crystal, symmetry, case, functional, WF [eV]
Ta-Nb-Zn-Ga compound TaNbZn4Ga2, P4/mmm, (111) slab, ML-r2SCAN meta-GGA, 4.4
Cu-Ag-Sn compound Cu3AgSn4, P-3m1, (10-10) slab, ML-r2SCAN meta-GGA, 4.3
Sc-Pt-Zn compound ScPtZn, Pnma, (201) slab, ML-r2SCAN meta-GGA, 3.8
Th2CBr3(60-1) surface, C2/m, -, ML-r2SCAN+D4, 3.4